Neural-network predictions for real and hypothetical materials (not calculations)

crystal; space group; system; theory; result
BeCdSn2As4; I-4; at 300 K; ML-DFT (r2SCAN); phonon frequency at which cumulative κ_lat reaches 50% of the total 36.2 1/cm
CuRhGeS4; Imma; -; ML-DFT (r2SCAN); minimum phonon thermal conductivity 1.06 W/(m·K)
Ge4IrSe3; Pm-3, cubic; -; ML-r2SCAN+rVV10; Poisson ratio (ν) 0.271
C38H8F20Al2N2O8; P-1, triclinic; -; ML-r2SCAN+rVV10; m*_DOS,h 9.6 m_0